crystal & symmetry & functional & result \\
\hline
LiIn7 & Fm-3m & ML-r²SCAN & unscreened plasma frequency ω$_{p}$ from the r²SCAN functional 8.4 eV \\
Be$_{2}$BrCl$_{3}$ & Cm & ML-r2SCAN+rVV10 & hole effective mass 5 mₑ \\
Rb2Cd(SeO4)2 & R-3m & ML-r2SCAN+rVV10 & G 20 GPa \\
Sn$_{4}$CP$_{2}$O$_{7}$·2H$_{2}$O & P-4 & ML-HSE06 & predicted band gap 3.9 eV \\